A fitted model's guesses for possibly hypothetical materials (not calculations)

1. CoWZr2 (space group P4/mmm): ML-r²SCAN+rVV10 density 10.2 g/cm³
2. MgPtBa4 (space group C2/c): ML-r²SCAN+rVV10 states at Fermi level 0.84 per eV per atom
3. Sn3Mg4Sr2Sb (space group P-4m2): ML-r²SCAN rms Fermi velocity 10.5 ×10⁵ m/s
4. Mo2Sn6V9HoCa3 (space group Immm): ML-r²SCAN interband ε2 (0.75 eV) 29.6